Estimates from a network trained on simulations for possibly hypothetical materials (not calculations):

ML-r²SCAN+rVV10 run on (0001) trigonal CaIn2Te3 surface (space group #164) finished: workfunction = 4.69 eV
ML-DFT-LDA run on Pd2InSi (space group P21/c), (10-1) surface finished: workfunction = 4.66 eV
ML-r²SCAN run on (001) tetragonal SrTi3HfN2 surface (space group #129) finished: workfunction = 2.66 eV
ML-r²SCAN+rVV10 run on (211) tetragonal La4CSb2 surface (space group #139) finished: workfunction = 2.62 eV